Estimates, from a fitted model

# ML-estimated highest zone-center phonon frequency [cm-1]; ML-estimated average atomic volume [Å^3]; ML-estimated Debye temperature [kelvins]; ML-estimated nanoindentation hardness [GPa]; ML-estimated bulk modulus K [GPa]
Hf$_6$Cs$_4$ClO$_2$F$_{27}$ | 788, 16.58, 214, 2.79, 35.5
GaAlNa$_2$O$_4$ | 784, 12.74, 501, 4.99, 82
Cs$_2$BPdN$_3$ | 1897, 21.9, 181, 2.89, 29.1
AgMn$_2$Na$_2$ | 260, 22.5, 220, 1.33, 30.8
CuF | 282, 13.38, 233, 1.28, 62
Y$_3$P$_2$ | 315, 24.3, 330, 4.78, 83
LaCr7O12 | 702, 10.12, 643, 18.8, 211
AgCrO4 | 916, 13.57, 271, 3.24, 44.7
Fe$_2$SrSb$_2$ [I4/mmm] | 229, 22.6, 211, 2.57, 53
W$_2$CaNa$_2$O$_8$ | 909, 14.04, 323, 3.69, 54
GaSb$_{0.88}$Bi$_{0.12}$ | 232, 28.8, 254, 3.70, 58
Hg$_{0.96}$Cd$_{0.04}$Te | 140, 33.6, 139, 0.334, 43.2
Mg2As0.65P1.35O7 | 1213, 11.06, 633, 7.0, 112
CrRbS$_7$P$_2$ | 623, 23.9, 220, 1.90, 19.1
V$_6$Ga$_3$CsO$_{20}$ | 1017, 14.49, 385, 6.2, 51
Rb$_2$Si$_2$Pd | 661, 30.8, 190, 2.38, 25.2
HoGaS3 | 390, 22.0, 277, 3.76, 62
Ga$_4$In$_9$Sb$_3$As$_4$P$_6$ | 335, 26.2, 274, 4.38, 66
Mn2As0.2P1.8Se5S | 535, 23.4, 200, 2.04, 33.0
Mo$_{0.3}$Pt$_{0.7}$ | 195, 14.95, 345, 3.96, 280
ZnV$_2$BaO$_7$ | 965, 14.03, 333, 4.49, 54
Rb7S | 155, 76.1, 70.5, 0.185, 3.52
CsNaPtC2 [P-3m1] | 1846, 24.2, 204, 2.95, 38.7
Ho$_{0.9}$Tb$_{0.1}$Br$_3$ | 216, 33.7, 144, 0.75, 19.4